Approximate values from a learned model:

When a (110)-oriented SrDy₂Si₂ surface in P4/mbm is calculated with ML-r2SCAN, the surface energy per unit area is 1.12 J/m2.

We ran ML-r2SCAN on a (112̄1)-oriented ZnCuYAs₂ surface in P3m1 and found that its surface energy per unit area is 0.62 J/m2.

We ran ML-r2SCAN+U on a (010)-oriented CuVTm₂O₆ surface in P2₁/c and found that its surface energy per unit area is 1.07 J/m2.

We ran ML-PBEsol on the (100) surface of Ba2CuZn in Amm2 and found that its surface energy per unit area is 0.37 J/m2.

When a (112)-oriented VW₂ surface in I4/mcm is calculated with ML-RPBE, the surface energy per unit area is 3.21 J/m2.

We ran ML-r2SCAN on a (111̄)-oriented La₄GeN₃ surface in P2₁/m and found that its surface energy per unit area is 0.72 J/m2.

We ran ML-r2SCAN+rVV10 on a (121)-oriented RhRuTi₃Ta₂Se₆ surface in P2/m and found that its surface energy per unit area is 0.89 J/m2.

We ran ML-r2SCAN on a (101̄)-oriented Ca₂Li₃PN₄ surface in P2₁ and found that its surface energy per unit area is 0.95 J/m2.

When the (105) surface of Ni2Mn2Ce5N9 in I4/mmm is calculated with ML-r2SCAN+rVV10, the surface energy per unit area is 1.72 J/m2.

We ran ML-r2SCAN+rVV10 on a (101̄4)-oriented BaNa₄P₂ surface in R3̄m and found that its surface energy per unit area is 0.52 J/m2.

When a (001)-oriented Zn₃La₄Li surface in I4/mmm is calculated with ML-r2SCAN, the surface energy per unit area is 0.89 J/m2.

We ran ML-r2SCAN+rVV10 on a (011̄2)-oriented CuPt₃P₈ surface in R3̄ and found that its surface energy per unit area is 1.54 J/m2.

When a (1̄11)-oriented Sb₃AsO₆ surface in P1̄ is calculated with ML-r2SCAN+rVV10, the surface energy per unit area is 0.24 J/m2.

We ran ML-r2SCAN on the (11-1) surface of CdTi2O2 in C2/c and found that its surface energy per unit area is 1.08 J/m2.

We ran ML-r2SCAN+rVV10 on the (01-15) surface of KLiTlBi in R3m and found that its surface energy per unit area is 0.39 J/m2.

When a (100)-oriented Ac₇O₅F₁₁ surface in C2 is calculated with ML-r2SCAN, the surface energy per unit area is 0.67 J/m2.

We ran ML-r2SCAN on the (010) surface of Ru5Ti7 in Pmm2 and found that its surface energy per unit area is 2.39 J/m2.

When a (101)-oriented Cd₃Pt₂Zr₂ surface in Cmmm is calculated with ML-r2SCAN, the surface energy per unit area is 1.23 J/m2.

We ran ML-r2SCAN+rVV10 on a (311)-oriented Mg₂K₂SeS₂ surface in C2/m and found that its surface energy per unit area is 0.44 J/m2.

When a (110)-oriented Sn₄Pt₅Mg₄ surface in P4̄3m is calculated with ML-PBEsol, the surface energy per unit area is 1.11 J/m2.

We ran ML-r2SCAN+U+rVV10 on a (110)-oriented Cd₂SeO₄ surface in P2₁/c and found that its surface energy per unit area is 0.69 J/m2.

When the (001) surface of Nb19Sb5 in P2/m is calculated with ML-r2SCAN, the surface energy per unit area is 1.89 J/m2.

We ran ML-r2SCAN on the (10-10) surface of NiNb2N3 in P-62m and found that its surface energy per unit area is 2.11 J/m2.

When the (010) surface of Ho2O2(SO4) in C2/c is calculated with ML-r2SCAN, the surface energy per unit area is 0.89 J/m2.

We ran ML-r2SCAN on a (101)-oriented rutile tellurium dioxide surface and found that its surface energy per unit area is 0.14 J/m2.

We ran ML-r2SCAN on the (310) surface of Ba2CuGaS4 in I-4 and found that its surface energy per unit area is 0.50 J/m2.

When a (101̄4)-oriented InAs₂Se₄ surface in R3m is calculated with ML-r2SCAN+rVV10, the surface energy per unit area is 0.30 J/m2.

We ran ML-r2SCAN on a (100)-oriented CoNiLaO₅ surface in C2/c and found that its surface energy per unit area is 0.78 J/m2.

When a (001)-oriented Bi₁₆Sc₆Zr₉Se₁₈O₁₈ surface in P4/mmm is calculated with ML-r2SCAN+rVV10, the surface energy per unit area is 0.31 J/m2.

When the (010) surface of AgTaO2F2 in Cmmm is calculated with ML-r2SCAN, the surface energy per unit area is 0.36 J/m2.

We ran ML-r2SCAN+rVV10 on a (110)-oriented Be₄TeS₃ surface in I4̄2m and found that its surface energy per unit area is 0.70 J/m2.

When the (100) surface of Sr3(PO4)2 in P-1 is calculated with ML-r2SCAN, the surface energy per unit area is 0.65 J/m2.